Crystal & Theory & Remark & Unrelaxed Wad [J m⁻²] \\
\hline
largely disordered Ir₃Be on a-HfSiO₄, with 7 O/nm² at the interface & ML-r²SCAN & a learned potential made the glass & 1.7 \\
crystalline Mo3TaC4 on amorphous SiO2 & ML-r²SCAN & a learned potential made the glass & 0.6 \\
crystalline Nb₃MoN₄ on a-HfSiO₄ & ML-r²SCAN & a learned potential made the glass & 1.2 \\
In₃Ca on a-ZrO₂ & ML-r²SCAN & a learned potential made the glass & 1.7 \\
crystalline AlLuC₂ on a-Al₂O₃, with 7 O/nm² at the interface & ML-r²SCAN & a learned potential made the glass & 2.3 \\
Sn₃Co on a-SiO₂ & ML-r²SCAN & a learned potential made the glass & 0.0 \\
largely disordered LaRu on a-HfO₂ & ML-r²SCAN & a learned potential made the glass & 3.4 \\
crystalline TlZrC2 on amorphous Al2O3 with 7 O/nm² between them & ML-r²SCAN & a learned potential made the glass & 2.0 \\
crystalline Ir3Al on amorphous Al2O3 & ML-r²SCAN & a learned potential made the glass & 2.0 \\
Ni₃Si on a-HfO₂ & ML-r²SCAN & a learned potential made the glass & 1.7 \\
largely disordered SrW on a-HfO₂, with 4.5 O/nm² at the interface & ML-r²SCAN & a learned potential made the glass & 2.9 \\
CrTa on amorphous ZrO2 & ML-r²SCAN & a learned potential made the glass & 3.5 \\
crystalline W₃Ir on a-HfO₂, with 4.5 O/nm² at the interface & ML-r²SCAN & a learned potential made the glass & 3.0 \\
MoMn on a-ZrO₂ & ML-r²SCAN & a learned potential made the glass & 3.0 \\
largely disordered Al₃Hf on a-HfO₂ & ML-r²SCAN & a learned potential made the glass & 2.3 \\
InSn on a-SiO₂ & ML-r²SCAN & a learned potential made the glass & 0.1 \\
Sc₃Au on a-HfO₂, with 4.5 O/nm² at the interface & ML-r²SCAN & a learned potential made the glass & 4.0 \\
PtZn on amorphous HfO2 with 4.5 O/nm² between them & ML-r²SCAN & a learned potential made the glass & 3.3 \\
largely disordered TaV on a-HfO₂ & ML-r²SCAN & a learned potential made the glass & 3.8 \\
largely disordered BaTa on a-HfO₂ & ML-r²SCAN & a learned potential made the glass & 2.8 \\
ZrY on amorphous HfSiO4 & ML-r²SCAN & a learned potential made the glass & 2.9 \\
crystalline HfTiC₂ on a-Al₂O₃, with 7 O/nm² at the interface & ML-r²SCAN & a learned potential made the glass & 1.9 \\
Lu3Zn on amorphous ZrO2 & ML-r²SCAN & a learned potential made the glass & 4.7 \\
crystalline MoAlN2 on amorphous Al2O3 with 2 O/nm² between them & ML-r²SCAN & a learned potential made the glass & 3.2 \\